Compound	Symmetry	Functional	Predicted onset–gap separation (E_onset − E_gap) [eV]
Li2ThSnTe4	P2/m	ML-r2SCAN+rVV10 shifted to the HSE06 gap	1.040
C11H8ClNO	C2/c	ML-r2SCAN+rVV10 shifted to the HSE06 gap	0.065